# Output of a DFT surrogate for real and hypothetical materials (not first-principles results)

Q: What does ML-HSE06 give for Sr24Ti7SiO40 (space group I-4m2) (remark: without LO-TO splitting)?
A: The top optical phonon is 862 cm-1.

Q: What does ML-r2SCAN+rVV10 give for a (1 1 0)-oriented monoclinic Bi8Ga15CuP8 surface (space group C2)?
A: The surface energy is 0.70 J/m2.

Q: What does ML-RPBE give for a (1 3 0)-oriented monoclinic NiPd5 surface (space group C2/m)?
A: The surface energy is 1.25 J/m2.

Task: estimate the ML model of a dielectric-dependent hybrid with spin–orbit coupling result for BaTiO3/SrZr0.25Sn0.75O3 grown on LaInO3(001) (remark: this method failed a lab check).
Answer: hole barrier from the first layer into the second 0.93 eV

Task: estimate the ML-r2SCAN, quasi-harmonic to first order result for trigonal Ti2ZrC3 (space group P-3m1).
Answer: mean linear thermal expansion at 300 K by r2SCAN 6.4 10⁻⁶/K

Task: estimate the ML-r2SCAN+rVV10 result for a Ni(111)/MoC(10−11) stack (remark: this method failed a lab check).
Answer: work of separation 4.10 J/m²

Task: estimate the ML-r2SCAN result for the (110) surface of NbV2Mo (space group Fm-3m).
Answer: surface energy 2.50 J/m2

Task: estimate the ML-r2SCAN+rVV10 with HSE06 band edges result for cubic Na2S(110) covered by fcc Al(100), fit 4 (remark: this method failed a lab check).
Answer: electron barrier 0.50 eV

Task: estimate the ML-r2SCAN+rVV10 with HSE06 band edges result for a hexagonal AlN(10-10)/hexagonal MoTe2(0001) junction, fit 2.
Answer: valence offset (film less substrate) -1.49 eV

Q: What does ML-r2SCAN+rVV10 give for ZrS2 monolayer in contact with 1T-TaS2?
A: The unrelaxed work of separation is 0.25 J/m².

Task: estimate the ML-r2SCAN result for Ti7VO16 (space group P-1).
Answer: electronic permittivity 6.85

Q: What does ML-HSE06 give for orthorhombic Mn8La3Ba5O22 (space group Pbam)?
A: The estimated band gap is 1.88 eV.

Task: estimate the ML-r2SCAN+rVV10 result for amorphous Se-Ga-S (25 at.% Ga and 22 at.% S, balance Se) (remark: a learned potential made the glass).
Answer: Young's modulus 21.7 GPa

Q: What does ML-r2SCAN+rVV10 give for a (1 1 0)-oriented monoclinic CdMg2Se3 surface (space group Cc) (from the bulk band edges)?
A: The ionization energy is 6.45 eV.

Q: What does ML-HSE06 on a learned potential's paths give for migration of the iridium vacancy in rhombohedral IrCuS2 (space group R-3m) (ion charge: 1, path: the easiest)?
A: The migration barrier is 2.13 eV.

Task: estimate the ML-r2SCAN+rVV10 result for monoclinic Rh2BaS4 (space group P2_1/m).
Answer: shear modulus 36.5 GPa

Task: estimate the ML-r2SCAN+rVV10 with HSE06 band edges result for orthorhombic perovskite NaMgF3(101) covered by bcc Cr(100) (remark: this method failed a lab check).
Answer: electron barrier 2.42 eV

Q: What does ML-HSE06 give for a (2 1 0)-oriented cubic SnNiLuLi surface (space group F-43m) (from the bulk band edges)?
A: The ionization energy is 3.44 eV.

Task: estimate the ML-r2SCAN+rVV10 result for monoclinic Sc2CeRb3Se6 (space group C2/m).
Answer: energy of formation -1.91 eV/atom

Task: estimate the ML-r2SCAN result for Nb3Mo on amorphous Al2O3 with 4.5 O/nm² between them (remark: a learned potential made the glass).
Answer: unrelaxed work of separation 2.43 J/m²

Q: What does ML-HSE06 give for orthorhombic Y3LaTe6 (space group Cmc2_1)?
A: The estimated band gap is 1.41 eV.

Task: estimate the ML-r2SCAN result for Lu2ZnS4 (space group Fd-3m).
Answer: mean electron mass 0.254 m_e

Task: estimate the ML-r2SCAN result for Mo2Rh3 (space group Fm-3m).
Answer: estimated band gap 0.00 eV

Task: estimate the ML-r2SCAN+rVV10 result for Sr20Te6Se9O5 (space group R-3).
Answer: mean electron mass 0.64 m_e